Calculated results with some random noise added

crystal  case  method  binding energy (positive if they attract) (Fermi level at mid-gap) [eV]
diamond  nearest-neighbor pair of Ge in place of one C atom and a Be_C substitution  approximate HSE06  1.21